According to ML-DFT (r2SCAN), MgReAu2 (P21/m) has a ħω_p of 4.54 eV.
At the ML-DFT (r2SCAN) level, monoclinic TaCu2MoRh4 (Pm, #6) shows a ħω_p of 3.73 eV.
At the ML-DFT (r2SCAN) level, rhombohedral InSn2As2 (R-3m, #166) shows a ħω_p of 5.46 eV.
According to ML-DFT (r2SCAN), HoBeGe (P63/mmc) has a ħω_p of 4.25 eV.